Task: estimate the ML-DFT-r2SCAN result for Tb2Si3SeO8 (C2/c, No. 15) (at 300 K).
Answer: isotope-pure lattice thermal conductivity (LTC) 1.91 W m-1 K-1

Q: What does ML-r²SCAN+rVV10 with HSE06 band edges give for Ag(001) on ZnGa2O4(001) (spinel structure)?
A: The Schottky barrier height for electrons is 1.02 eV.

Q: What does ML-DFT-r2SCAN give for NbGa3B2 (C2, No. 5)?
A: The direction-averaged coefficient of linear thermal expansion (CLTE) at 300 K is 10.1 10⁻⁶/K.

Task: estimate the ML-DFT-r2SCAN result for a La2Ni9Al(010) slab (Cmmm, No. 65).
Answer: electron work function 3.43 eV